Properties predicted by machine learning for known or invented materials

We ran ML-r²SCAN on a neutral O vacancy in BaBe2Ge2O7 (space group Pmn21) (O-rich) and found that its formation energy is 3.60 eV.
When a Ge vacancy defect in Sr2Ge3O8 (space group #12) is calculated with ML-r2SCAN with HSE06 band edges (remark: further charges may be stable), the transition level above valence band (+1/0) is 1.24 eV.